Machine-learning estimates, not calculations

compound  space group  system  functional  remark  result
monoclinic HfO2  -  nearest-neighbor V_Hf–Ni_Hf pair  estimated DFT-HSE06  shallow levels aren't counted  trap level E_t − E_v (7−/6−) 5.53 eV
BN  F-43m  Re on B's site next to a vacancy of B  estimated DFT-HSE06  shallow levels aren't counted  trap level E_t − E_v (3−/2−) 5.57 eV
cuprite Cu2O  -  nearest-neighbor Co_i–Ti_Cu pair  surrogate DFT-HSE06  shallow levels aren't counted  trap level E_t − E_v (+/2+) 0.82 eV
wurtzite AlN  -  interstitial C diffusion, charge state +4  surrogate DFT-r2SCAN  -  migration barrier 1.88 eV
rock salt TiC  -  Cd–vacancy pair moving on the Ti sublattice  estimated DFT-r2SCAN  -  migration barrier 4.72 eV
rock salt MgO  -  nearest-neighbor K_i–Ag_Mg pair  ML-predicted DFT-HSE06  -  pairing energy for Ag_Mg^0 + K_i^+ -> (Ag_Mg-K_i)^+ (> 0 is attractive) 0.22 eV
tetragonal ZrO2  -  C–vacancy pair moving on the O sublattice, charge state 0  ML-predicted DFT-HSE06  -  migration barrier 1.53 eV
β-Ga2O3  -  interstitial N diffusion, charge state -1  ML-estimated DFT-r2SCAN  -  migration barrier 1.33 eV
alpha-quartz SiO2  P3221  Be on Si's site next to interstitial K  ML-predicted DFT-HSE06  -  pairing energy for Be_Si^- + K_i^+ -> (Be_Si-K_i)^0 (> 0 is attractive) 1.9 eV
zinc blende InP  -  interstitial I diffusion, charge state +1  ML-DFT-HSE06  -  migration barrier 1.12 eV
cubic BAs  F-43m, #216  nearest-neighbor Sn_B–La_B pair  ML-predicted DFT-HSE06  -  pairing energy for neutral pair from neutral constituents (> 0 is attractive) -0.2 eV
diamond-cubic Ge  Fd-3m  Zn on Ge's site next to a vacancy of Ge  surrogate DFT-HSE06  -  pairing energy for Zn_Ge^2- + V_Ge^0 + h⁺ -> (Zn_Ge-V_Ge)^- (> 0 is attractive) 1.28 eV